Estimates, from a fitted model

Columns: ML-estimated work function [eV]; ML-estimated Debye temperature [K]; ML-estimated heat conductivity [W/(m K)]; ML-estimated atomic volume [Å³]; ML-estimated bulk modulus K [gigapascals]
La0.2Ca0.8B6 = 2.63 866 17.0 10.20 165
Rb2Nb2Bi2O9 = 4.24 284 1.09 16.22 52
La0.01Pr0.99B5.86 = 3.01 686 73 10.10 171
CsAs2Os2 = 1.42 203 6.9 23.6 54
NiO2 = 7.60 472 61 9.76 75
GaH5CBr3N2 = 5.02 176 1.11 16.74 10.9
NdN2P2 = 3.72 448 6.0 14.76 101
Fe2AgO4 = 5.35 340 3.49 11.59 141
MgCNO = 4.83 521 7.0 10.92 72
Ge2Bi4Sb4Se11S3 = 5.34 194 0.53 26.2 41.5
AlSe = 5.36 243 14.3 24.3 30.1
Nb2GeTe4 = 4.48 210 1.42 26.1 52
TlCeTe2 = 3.69 149 0.91 35.5 31.5
B2Pt = 5.16 404 40.7 9.63 274
Ru2S2O = 5.31 403 7.5 14.03 177
Zn0.8Sn1.2N2 = 4.76 432 20.0 13.56 134